1. YCuO$_{2}$(10-10)/KYS$_{2}$(10-14) interface: ML-r2SCAN+rVV10 with HSE06 band edges valence band offset ΔE$_{v}$ (positive if lower in KYS$_{2}$) -0.20 eV
2. BaO(100)/HgF$_{2}$(110) interface, lattice match 2: ML-r2SCAN+rVV10 with HSE06 band edges valence band offset ΔE$_{v}$ (positive if lower in HgF$_{2}$) 1.91 eV
3. MgGeAs$_{2}$(101)/Co$_{3}$O$_{4}$(100) interface: ML-r2SCAN+rVV10 with HSE06 band edges valence band offset ΔE$_{v}$ (positive if lower in Co$_{3}$O$_{4}$) 1.35 eV
4. P63mc CdSe(11-20) on P63/mmc YSF(0001): ML-r2SCAN+rVV10 with HSE06 band edges valence band offset ΔE$_{v}$ (positive if lower in YSF) 0.83 eV
5. ZrS$_{2}$(0001)/Ge(110) interface: ML-r2SCAN+rVV10 with HSE06 band edges valence band offset ΔE$_{v}$ (positive if lower in Ge) -1.21 eV
6. ZnTe(110)/CuAlS$_{2}$(110) interface, lattice match 2: ML-r2SCAN+rVV10 with HSE06 band edges valence band offset ΔE$_{v}$ (positive if lower in CuAlS$_{2}$) 0.57 eV
7. SnO$_{2}$(100)/BaO$_{2}$(001) interface: ML-r2SCAN+rVV10 with HSE06 band edges valence band offset ΔE$_{v}$ (positive if lower in BaO$_{2}$) -2.47 eV
8. orthorhombic BaTiO$_{3}$(010)/hexagonal GaN(10-10) interface: ML-r2SCAN+rVV10 with HSE06 band edges valence band offset ΔE$_{v}$ (positive if lower in GaN) -1.94 eV
9. AlAsO$_{4}$(0001)/Ge(100) interface: ML-r2SCAN+rVV10 with HSE06 band edges valence band offset ΔE$_{v}$ (positive if lower in Ge) -4.86 eV
10. BaSe(100)/tetragonal BaTiO$_{3}$(100) interface: ML-r2SCAN+rVV10 with HSE06 band edges valence band offset ΔE$_{v}$ (positive if lower in BaTiO$_{3}$) 2.05 eV
11. HfSe$_{3}$(10-1)/Si(110) interface, lattice match 2: ML-r2SCAN+rVV10 with HSE06 band edges valence band offset ΔE$_{v}$ (positive if lower in Si) 0.33 eV
12. tetragonal PbTiO$_{3}$(100)/KN$_{3}$(101) interface: ML-r2SCAN+rVV10 with HSE06 band edges valence band offset ΔE$_{v}$ (positive if lower in KN$_{3}$) 0.57 eV
13. NiO(100)/Gd$_{2}$Sn$_{2}$O$_{7}$(110) interface: ML-r2SCAN+rVV10 with HSE06 band edges (remark: 4f levels left out) valence band offset ΔE$_{v}$ (positive if lower in Gd$_{2}$Sn$_{2}$O$_{7}$) 1.25 eV
14. MgSiAs$_{2}$(110)/rhombohedral GeTe(11-20) interface: ML-r2SCAN+rVV10 with HSE06 band edges valence band offset ΔE$_{v}$ (positive if lower in GeTe) -0.79 eV
15. As$_{2}$Se$_{3}$(010)/BaZrN$_{2}$(001) interface: ML-r2SCAN+rVV10 with HSE06 band edges valence band offset ΔE$_{v}$ (positive if lower in BaZrN$_{2}$) -0.93 eV
16. Ge$_{3}$N$_{4}$(10-10)/InGaSb$_{2}$(001) [zincblende (100)] interface: ML-r2SCAN+rVV10 with HSE06 band edges valence band offset ΔE$_{v}$ (positive if lower in InGaSb$_{2}$) -1.87 eV
17. Pnnm CaCl2(110) on Cmc21 Si2N2O(110): ML-r2SCAN+rVV10 with HSE06 band edges valence band offset ΔE$_{v}$ (positive if lower in Si$_{2}$N$_{2}$O) -0.71 eV
18. R-3m GeSb2Te4(0001) on P63/m LaBr3(10-10): ML-r2SCAN+rVV10 with HSE06 band edges valence band offset ΔE$_{v}$ (positive if lower in LaBr$_{3}$) 3.07 eV
19. AgTaF$_{6}$(001)/CsPbF$_{3}$(100) interface: ML-r2SCAN+rVV10 with HSE06 band edges valence band offset ΔE$_{v}$ (positive if lower in CsPbF$_{3}$) -2.76 eV
20. Th$_{2}$N$_{2}$Te(101)/InP(110) interface: ML-r2SCAN+rVV10 with HSE06 band edges valence band offset ΔE$_{v}$ (positive if lower in InP) 0.51 eV
21. P3221 SiO2(10-10) on P-31m BaSb2O6(11-20): ML-r2SCAN+rVV10 with HSE06 band edges valence band offset ΔE$_{v}$ (positive if lower in BaSb$_{2}$O$_{6}$) -0.10 eV
22. ThS$_{2}$(011)/tetragonal BaTiO$_{3}$(210) interface: ML-r2SCAN+rVV10 with HSE06 band edges valence band offset ΔE$_{v}$ (positive if lower in BaTiO$_{3}$) 1.75 eV
23. PbZrO$_{3}$(001)/CaO(100) interface: ML-r2SCAN+rVV10 with HSE06 band edges valence band offset ΔE$_{v}$ (positive if lower in CaO) 0.45 eV
24. Fm-3m PbF2(111) on R-3 MgTiO3(0001): ML-r2SCAN+rVV10 with HSE06 band edges valence band offset ΔE$_{v}$ (positive if lower in MgTiO$_{3}$) 0.00 eV
25. cubic C(111)/hexagonal CdSe(10-10) interface, lattice match 3: ML-r2SCAN+rVV10 with HSE06 band edges valence band offset ΔE$_{v}$ (positive if lower in CdSe) -0.44 eV
26. P42/mnm MgF2(110) on Pm-3m BaSnO3(110), fit 2: ML-r2SCAN+rVV10 with HSE06 band edges valence band offset ΔE$_{v}$ (positive if lower in BaSnO$_{3}$) -2.94 eV
27. Fm-3m MgS(100) on Pnma MoO3(100): ML-r2SCAN+rVV10 with HSE06 band edges valence band offset ΔE$_{v}$ (positive if lower in MoO$_{3}$) 2.60 eV
28. InGaN$_{2}$(100) [wurtzite (11-20)]/KLuS$_{2}$(10-14) interface, lattice match 4: ML-r2SCAN+rVV10 with HSE06 band edges valence band offset ΔE$_{v}$ (positive if lower in KLuS$_{2}$) 0.41 eV
29. I-42m Ag2BaGeS4(001) on Pnma BaH2(100): ML-r2SCAN+rVV10 with HSE06 band edges valence band offset ΔE$_{v}$ (positive if lower in BaH$_{2}$) 0.83 eV
30. AlGaN$_{2}$(100) [wurtzite (11-20)]/UO$_{2}$F$_{2}$(0001) interface: ML-r2SCAN+rVV10 with HSE06 band edges valence band offset ΔE$_{v}$ (positive if lower in UO$_{2}$F$_{2}$) 2.35 eV
31. SrO(100)/SrAu$_{2}$O$_{4}$(110) interface: ML-r2SCAN+rVV10 with HSE06 band edges valence band offset ΔE$_{v}$ (positive if lower in SrAu$_{2}$O$_{4}$) 0.23 eV
32. BP(110)/Ga$_{2}$Te$_{5}$(101) interface: ML-r2SCAN+rVV10 with HSE06 band edges valence band offset ΔE$_{v}$ (positive if lower in Ga$_{2}$Te$_{5}$) -0.01 eV